ML estimates for real and hypothetical materials (not first-principles results).

We ran ML-HSE06+SOC on the junction between AlPSb (Sb fraction 0.25) and GaAs (substrate: Zn0.625Cd0.375Se(001)) (remark: this method failed a lab check) and found that its conduction-band offset (GaAs minus AlP0.75Sb0.25) is -0.02 eV.